| compound | symmetry | theory | estimated minimum direct band gap [eV] |
|---|---|---|---|
| Tl2CaBr4 | Pbam | ML-HSE06 | 3.79 |
| ordered Zn₃In₀.₅Ga₀.₅P₃ | P1 | ML-HSE06 | 1.82 |
| Na6TaSe4I3 | R3 | ML-HSE06 | 3.32 |
| FeGaGeO₅ | P1 | ML-r2SCAN | 1.79 |
| MgZnAsO₄F | P4₂/m | ML-HSE06 | 5.17 |
| C6H18RuHgN4Au5Sb2 | P-1 | ML-HSE06 | 1.70 |
| VNa₂I₄Cl₂ | C2/m | ML-r²SCAN+U+rVV10 | 0.50 |
| AcNbInO₃N | P3 | ML-HSE06 | 2.20 |
| NbTiScO₆ | P4/mmm | ML-r²SCAN+U | 2.78 |
| PdK₄Te₂S₈ | P-1 | ML-r²SCAN+rVV10 | 1.61 |
| Al₄ThC₄ | I4/m | ML-r²SCANh | 1.08 |
| PuMgF₆ | Fm-3 | ML-HSE06 | 4.05 |